Neural-network predictions for real and hypothetical materials.

Q: What does ML-r2SCAN give for MgZnBeO3 in Pmn21?
A: The static k value is 8.

Task: estimate the ML model of a learned potential result for amorphous GeO2-Al2O3 (molar ratio 89.5:10.5).
Answer: mass per unit volume 3.1 g/cm^3

Q: What does ML-r2SCAN+rVV10 give for the NbS2 (001) surface in P21/m?
A: The specific surface energy is 0.2 J/m².

Q: What does ML-r2SCAN and r2SCAN+rVV10 give for Cd7Ag2Te14As14S5 in C2?
A: The static k value is 16.